These calculated values have been blurred a little, so none is exact

1. ferroelectric orthorhombic HfO<sub>2</sub>, defect pair of substitutional N on the O site and substitutional Ta on the Hf site (NO–TaHf): approximate HSE06 hybrid DFT (remark: some electrons of N_O–Ta_Hf(-3) may be the host's own; some electrons of N_O–Ta_Hf(-4) may be the host's own) (-3/-4) defect level above the top of the valence band 5.65 eV